{"formula": "film of Nb3Al on amorphous HfO2", "xc": "ML-r2SCAN", "remark": "a learned potential made the glass; this method failed a lab check", "effective work function [eV]": 3.70}